Machine-learning estimates, not calculations

P-6m2 InSe(0001) on P63/mmc K3Sb(10-10) by ML-predicted r²SCAN+rVV10 → W_sep 0.29 J m⁻²